Machine-learning estimates, not calculations

ML-predicted hybrid DFT (HSE06) run on 4H-SiC (P63mc), F on C's site next to interstitial Cl finished: binding energy (positive if they attract) (Fermi level at the conduction band's bottom) = 2.63 eV